# Learned estimates of DFT results for possibly hypothetical materials (not first-principles results)

ML-DFT (r2SCAN) gives AgIn(SO₄)₂ (C2/m) an estimated energy band gap of 3.00 eV.
ML-r²SCAN with HSE06 band edges gives N on Ga's site in Ga3AlN4 (I-42m) (in the growth that favours it most) (remark: further charges may be stable) a defect formation energy E^f for a mid-gap Fermi level of 8.67 eV.